ML estimates for real and hypothetical materials:

Crystal  Symmetry  Theory  Result
tetragonal ordered Nb$_5$S$_{0.5}$Se$_{1.5}$  P4mm, no. 99  ML-r2SCAN+rVV10  electronic DOS at the Fermi energy 0.614 per eV per atom
monoclinic Hg$_4$Sb$_{11}$As$_7$P$_2$Se$_{18}$  C2/m, no. 12  ML-r2SCAN shifted to the HSE06 gap + SOC  refractive index n (λ → ∞) 4.24
Ru6MgSi5  Immm  ML-DFT-r2SCAN  real permittivity ε′ at 633 nm 7.4
RbTlAs2S4  Pm  ML-r2SCAN+rVV10 shifted to the HSE06 gap  refractive index n (λ → ∞) 2.53